Machine-learning estimates, not calculations

4H-SiC, Ga-on-Si substitution adjacent to an O-on-Si substitution by surrogate hybrid DFT (HSE06) (remark: shallow levels aren't counted) => charge-state transition level (1+/0) referenced to the VBM 1.14 eV